Estimates, from a fitted model

For each compound: ML-estimated band gap energy [eV]; ML-estimated formation enthalpy [eV per atom]
ZnSc2S3.42Se0.58 (Fd-3m) | 1.91, -1.81
Ag2FeIn4S6Se2 | 1.42, -0.59
Al0.85Ga0.15P0.81Sb0.19 | 1.79, -0.61
C2SNBr2F | 3.20, -0.12
ClY(AsO3)2 | 4.93, -2.14
SrGa2GeSe6 | 2.31, -0.97
Na2Zn3S4 | 3.57, -1.11
KIn2Se3I | 2.23, -0.90